{"compound": "SrAlB3O7", "space_group": "Cmme", "method": "ML-r2SCAN shifted to the HSE06 gap", "predicted excess of the optical onset over the energy gap [eV]": 0.574}
{"compound": "Ca2AlSi3", "space_group": "I-42d", "method": "ML-r2SCAN", "reflectance at a wavelength of 550 nm [%]": 44.1}